β-Ga1.75In0.25O3–β-In0.5Al1.5O3 heterointerface, strained to β-Al0.25In0.25Ga1.5O3 (010) / an ML model of a dielectric-dependent hybrid + spin-orbit coupling (remark: this method failed a lab check) / CBO (β-Al1.5In0.5O3 relative to β-In0.25Ga1.75O3): 1.04 eV
β-In0.25Ga1.75O3/β-AlGaO3 on β-Al0.25Ga1.75O3(001) / an ML model of a dielectric-dependent hybrid + spin-orbit coupling (remark: this method failed a lab check) / CBO (β-AlGaO3 relative to β-In0.25Ga1.75O3): 1.11 eV